Learned estimates of DFT results for real and hypothetical materials (not simulated directly)

Ge2Te3 in P-3, (0001) surface | ML-r2SCAN | ionization energy: 5.49 eV
(0001)-oriented ScBiO₃ surface in R3̄, no. 148 | ML-r2SCAN+U+rVV10 | ionization energy: 4.70 eV
(112̄0)-oriented Cs₄CaI₆ surface in R3̄c, no. 167 | ML-r2SCAN+rVV10 | ionization energy: 5.57 eV
(100)-oriented CaMg₃₀ZnO₃₂ surface in P4/mmm, no. 123 | ML-r2SCAN | ionization energy: 4.83 eV
Sr2CdSb2 in Pnma, (100) surface | ML-r2SCAN+rVV10 | ionization energy: 3.22 eV
(021)-oriented BiZnO₂I surface in Pma2, no. 28 | ML-r2SCAN+D4 | ionization energy: 6.05 eV
(100)-oriented ZnGa₂Br₄ surface in P2₁/c, no. 14 | ML-r2SCAN+rVV10 | ionization energy: 6.26 eV
chondrodite (Mg₅Si₂O₈F₂), (110)-oriented surface | ML-r2SCAN+rVV10 | ionization energy: 6.06 eV